Values estimated by a neural network for known or invented materials:

La3In contact on 4H-SiC(0001) by ML-r2SCAN -> interface energy 1.11 J/m²
NbON (P21/c, monoclinic), titanium substituting for niobium (Ti_Nb) by ML-HSE06 (remark: further charges may be stable) -> transition level above valence band (0/-1) 0.43 eV
InP(111)B/ZnO(10-10) by ML-r2SCAN+rVV10 with HSE06 band edges -> valence offset (film less substrate) 1.54 eV
intermetallic Mg2PdRu2Au (Pca21, orthorhombic) by ML-r2SCAN -> bulk modulus 144 GPa
intermetallic LiPd3Al (Cm, monoclinic) by ML-r2SCAN -> shear modulus 43.4 GPa
C8H11BO4 (P-1, triclinic) by ML-r2SCAN -> electronic permittivity by r2SCAN 2.68
ML ZrSe2 supported on Os(0001) by ML-r2SCAN+rVV10 -> unrelaxed work of separation 1.47 J/m²
non-crystalline 59.6In2O3·15.8Ga2O3·14SnO2·10.5HfO2 by ML-r2SCAN+rVV10 (remark: a learned potential made the glass) -> formation energy -1.95 eV/atom
TiSi(210)/TaMoN(001) by ML-r2SCAN+rVV10 (remark: this method failed a lab check) -> work of separation 1.96 J/m²
non-crystalline In45Se55 by ML-r2SCAN (remark: a learned potential made the glass) -> static dielectric constant 18.6
rubidium lithium aluminum fluoride (Rb2LiAl3F12) (P21/m, monoclinic) by ML-r2SCAN (remark: without LO-TO splitting) -> top optical phonon 745 cm⁻¹
Zr7ScTa2Nb2Cr (I-4m2) by ML-PBEsol -> estimated band gap 0.00 eV